Surrogate-model predictions

ML-estimated HSE06 predicts that Be_Ga–Te_O in monoclinic Ga2O3 (remark: shallow levels aren't counted) has a transition level (-1/+1) above Ev of 2.21 eV.
ML-predicted HSE06 predicts that S_O–Ti_Al in α-Al2O3 [No. 167] (remark: shallow levels aren't counted) has a transition level (+1/+3) above Ev of 1.17 eV.
estimated HSE06 predicts that B_Zr–Si_Zr in monoclinic ZrO2 [No. 14] (remark: shallow levels aren't counted) has a transition level (-3/-1) above Ev of 4.94 eV.
ML-HSE06 gives Hf_Zn–N_Te in ZnTe (remark: shallow levels aren't counted) a transition level (-1/+1) above Ev of 1.7 eV.